- Y5Sb4Se (I4/m, tetragonal): ML-r2SCAN+rVV10 bulk modulus 69 GPa
- La2PdPt3Sn2 (P3m1): ML-r²SCAN bulk modulus 107 GPa
- CaZr6Co8Si5Ge3 (P-3m1, trigonal): ML-r²SCAN bulk modulus 140 GPa
- Zr8C3N4 (I4/mmm, tetragonal): ML-r²SCAN bulk modulus 230 GPa